Surrogate-model predictions

## wurtzite AlN in P6_3mc, Br_N–C_Al
surrogate HSE06 results
remark: shallow levels aren't counted
(+1/+2) double donor level above the valence band: 2.53 eV

## 4H-SiC in P63mc, P on C's site next to interstitial Ni
estimated HSE06 results
remark: shallow levels aren't counted
(0/+1) donor level above the valence band: 2.46 eV

## m-HfO2, N_O–N_O
ML-predicted HSE06 results
remark: shallow levels aren't counted
(+2/+3) triple donor level above the valence band: 2.03 eV

## diamond cubic Si in Fd-3m, Br_Si–Y_Si
estimated HSE06 results
remark: shallow levels aren't counted
(0/+1) donor level above the valence band: 0.83 eV